Q: What does ML-r2SCAN+rVV10 with HSE06 band edges give for a cubic ZrN(100) contact on cubic CdTe(110), lattice match 2 (remark: this method failed a lab check)?
A: The electron barrier is 0.24 eV.

Task: estimate the ML-r2SCAN meta-GGA result for the (02-21) face of ordered Ni3Sn0.5Ge0.5 [P3].
Answer: work function 4.65 eV

Q: What does ML-r2SCAN with HSE06 band edges give for a VCoSi/In2AsP(001) Schottky contact (remark: this method failed a lab check)?
A: The electron barrier is 0.00 eV.

Q: What does ML-r2SCAN+rVV10 give for C6H4BF3Si2 [P-1]?
A: The mean electron mass is 2.56 m_e.

Q: What does ML-r2SCAN+rVV10 give for CdSn2Ge14Te7 [Pm]?
A: The energy of formation is -0.07 eV/atom.

Task: estimate the ML-r2SCAN+rVV10 result for ordered Hg0.25Zn0.75Te [P3m1].
Answer: energy of formation -0.42 eV/atom

Q: What does ML-r2SCAN meta-GGA give for Pd2SrBi [P4/mmm]?
A: The energy of formation is -0.57 eV/atom.

Q: What does ML-r2SCAN with HSE06 band edges give for a TaNi2Ga/SiGe(100) Schottky contact (remark: this method failed a lab check)?
A: The electron barrier is 0.63 eV.